Neural-network predictions for real and hypothetical materials (not simulated directly)

| compound | space group | case | theory | remark | result |
|---|---|---|---|---|---|
| Tm2Cu2Pb | No. 65 | - | ML-r²SCAN | - | Drude plasma energy ħΩ_p 4.8 eV |
| LiCuNpSe3 | No. 63 | - | ML-HSE06 | - | predicted energy gap 1.6 eV |
| (211) PuCuPd2S4 surface | No. 131 | - | ML-RPBE | - | oxygen adsorption energy calculated with the RPBE functional 0.8 eV |
| GaAs/Si0.96875Ge0.03125 on Si0.90625Ge0.09375(001) | - | - | ML-HSE06 + spin-orbit coupling | this method failed a lab check | hole barrier from GaAs into Si0.96875Ge0.03125 0.5 eV |
| Y6TaCo15NiB13 | No. 156 | - | ML-r²SCAN | - | E_form -0.4 eV per atom |
| AlGaAs2(110) with a LaZn overlayer | - | - | ML-r2SCAN with HSE06 band edges | this method failed a lab check | ΦBn 0.7 eV |
| In0.375Ga0.625As/Cd0.125Mg0.875S on In0.4375Ga0.5625As(001) | - | - | ML-HSE06 + spin-orbit coupling | this method failed a lab check | electron barrier from In0.375Ga0.625As into Cd0.125Mg0.875S 0.9 eV |
| Bi3Au5O12 | No. 230 | rhodium interstitial defect | an ML model of the study of a defect (r2SCAN, against HSE06's band edges, with one trapped carrier's self-interaction removed) | further charges may be stable | defect formation energy (DFE) with EF at the center of the band gap, under defect-favoring growth conditions 3.5 eV |
| LiTiIO6 | No. 148 | - | ML-r2SCAN+rVV10 | - | average electron effective mass 1.2 m0 |
| NaTbCdTe3 | No. 63 | - | ML-r2SCAN and r2SCAN+rVV10 | - | high-frequency dielectric constant 7.2 |
| (100) Y2Pd3Rh surface | No. 8 | - | ML-r²SCAN | - | work function 3.4 eV |
| IrMn4Pd | No. 5 | - | ML-r²SCAN | - | Drude plasma energy ħΩ_p 2.2 eV |
| TiBiW4O11 | No. 10 | - | ML-r2SCAN+U and HSE06 | - | static dielectric constant κ 33 |
| Pb4Sn2SbNO13 | No. 31 | - | ML-r²SCAN | - | Tr(κL)/3 of the isotopically pure material at 300 K (BTE, r2SCAN functional) 1.2 W m⁻¹ K⁻¹ |
| CaNb2O6 | No. 49 | - | ML-r²SCAN | - | bulk modulus K 123 GPa |
| (015) HfO2Re surface | No. 71 | - | ML-r²SCAN | - | work function 3.9 eV |
| In0.1875Al0.8125As0.6875P0.3125–Al0.4375Ga0.5625As heterointerface, strained to GaAs (001) | - | - | ML-HSE06 + spin-orbit coupling | this method failed a lab check | electron barrier from In0.1875Al0.8125As0.6875P0.3125 into Al0.4375Ga0.5625As 0.3 eV |
| YMgScNi | F-43m | - | ML-r²SCAN | - | E_form -0.1 eV per atom |
| GaAs0.0625Sb0.9375–InAs0.1875P0.8125 heterointerface, strained to InP (001) | - | - | ML-HSE06 + spin-orbit coupling | this method failed a lab check | hole barrier from GaAs0.0625Sb0.9375 into InAs0.1875P0.8125 1.1 eV |
| Rb9Li6AlTeI16 | No. 1 | - | ML-HSE06 | - | predicted energy gap 3.9 eV |
| Hg0.4375Cd0.5625S/Cd0.8125Mg0.1875Se on InP(001) | - | - | ML-HSE06 + spin-orbit coupling | this method failed a lab check | electron barrier from Hg0.4375Cd0.5625S into Cd0.8125Mg0.1875Se 0.6 eV |
| BaSn(AsO4)2 | No. 147 | at 300 K | ML-r²SCAN | - | isotopically pure lattice thermal conductivity 1.7 W m⁻¹ K⁻¹ |
| Cd solute in Rh at 750 K | - | - | ML-r²SCAN | - | Gibbs free energy of grain boundary segregation -0.6 eV |
| ordered In0.875Ga0.125P | No. 216 | neutral vacancy on the indium sublattice, In-rich | ML-r2SCAN+rVV10 | - | ΔEf 4.5 eV |